Task: estimate the ML-r2SCAN result for trigonal ZnCd$_2$TeSe$_2$ in #156.
Answer: maximum thin-film energy harvesting figure of merit 0.3 GPa

Task: estimate the ML-r2SCAN shifted to the HSE06 gap result for rhombohedral silver selenite in #166.
Answer: direct absorption onset at α = 1 μm⁻¹ 3.7 eV

Q: What does ML-r2SCAN give for La5Ag4In in P4/mmm?
A: The imaginary part of the dielectric constant due to interband transitions at 0.75 eV is 37.

Task: estimate the ML-r2SCAN result for tetragonal In$_3$Zn$_{21}$Mg$_8$La$_{24}$ in #99.
Answer: N(E$_F$) 0.71 per eV per atom